Calculated results with some random noise added

According to approximate HSE06, a vacancy on the Si site next to an O interstitial in diamond cubic Si has a reaction energy gain for v_Si(0) + O_i(0) → v_Si–O_i(0) of 1.79 eV.

At the approximate HSE06 level, substitutional Sn on the Si sublattice beside As on the Si site in alpha-quartz SiO2 (space group P3221) shows a neutral binding energy of 0.35 eV.

According to approximate HSE06, a complex of substitutional Lu on the Hf site and an interstitial F atom at nearest-neighbour separation in monoclinic HfO2 (remark: Lu_Hf–F_i(+1) can rearrange into a lower defect; the host may rearrange around Lu_Hf–F_i(+1); a lower state of Lu_Hf–F_i(+1) may be missing; Lu_Hf–F_i can rearrange into a lower defect; F_i(+1) can rearrange into a lower defect; F_i can rearrange into a lower defect) has a binding energy for Lu_Hf(0) + F_i(+1) → Lu_Hf–F_i(+1) of 0.61 eV.

According to approximate HSE06, a single Ga vacancy immediately neighbouring one Mg atom in place of a host Ga atom in α-GaN (remark: Mg_Ga–v_Ga can rearrange into a lower defect) has a binding energy for Mg_Ga(-1) + v_Ga(0) → Mg_Ga–v_Ga(-1) of 0.02 eV.